Estimates, from a fitted model

Table. ML-estimated S-wave velocity [km/s].
dysprosium gold carbide DyAu₃C₃ = 1.80
Ta₄Ni₂Ru intermetallic (Fd3̄m, #227) = 2.59
europium cobalt nickel arsenide EuCo₀.₃₉Ni₁.₆₁As₂ = 2.19
lanthanum manganese gold arsenide La₂Mn₃Au₉As₇ = 1.57
In₂Sr₃Ge₃O₁₂ = 3.24
CsFe2B3 = 3.29
FeAl₂BaN₂O₈ = 2.94
Ne0.85Rb0.15 = 1.09
Co2MnSn0.8Sb0.2 = 2.91
Cr₀.₂₅Mn₀.₇₅ intermetallic = 3.26
Ti₃Si₂Ge = 4.32
P63 Er3NiGaS7 = 2.56
Li0.46Fe1.54OHSe = 2.45
beryllium cadmium tin arsenide BeCdSn₂As₄ = 2.43